Machine-learning estimates, not calculations

{"formula": "F-43m CdS(110) on P21/m ZrS3(001)", "xc": "ML-estimated r2SCAN+rVV10", "work of separation per unit area [J/m2]": 0.23}
{"formula": "tetragonal Nb₅Si₃(101) on monoclinic MoO₂(100)", "xc": "ML-estimated r2SCAN+rVV10", "work of separation per unit area [J/m2]": 2.83}
{"formula": "B2 TbMg(111) on hexagonal WC(101̄0)", "xc": "ML-estimated r2SCAN+rVV10", "work of separation per unit area [J/m2]": 3.34}
{"formula": "orthorhombic Zr₃AlN(010) on cubic LaNi₂(111)", "xc": "ML-estimated r2SCAN+rVV10", "work of separation per unit area [J/m2]": 3}
{"formula": "WC-type ZrTe(101̄0) on rhombohedral RbTmO₂(101̄4)", "xc": "ML-estimated r2SCAN+rVV10", "remark": "this method failed a lab check: work of separation", "work of separation per unit area [J/m2]": 0.39}
{"formula": "tetragonal TiH₂(101) on orthorhombic Co₂Si(101)", "xc": "ML-estimated r2SCAN+rVV10", "work of separation per unit area [J/m2]": 3.53}
{"formula": "trigonal Ac₂O₃(0001) on tetragonal Ba₂ZnN₂(110)", "xc": "ML-estimated r2SCAN+rVV10", "work of separation per unit area [J/m2]": 0.99}
{"formula": "hexagonal Ti₂GaC(0001) on cubic Cu₃VS₄(110)", "xc": "ML-estimated r2SCAN+rVV10", "remark": "this method failed a lab check: work of separation", "work of separation per unit area [J/m2]": 2.84}